Estimates, from a fitted model

Columns: ML-estimated formation enthalpy [eV/atom]; ML-estimated Debye θ [K]
Cu₃MoO₆ | -1.27 363
Nb₂C | -0.60 494
Rb₂CdBr₄ | -1.67 129
KAgS | -0.79 224
PdSi₂ | -0.33 353
GdMgCl₅ | -2.41 235
Cs₅Se₃ | -1.26 114
Tm₄Zn₂GeO₁₀ | -3.13 409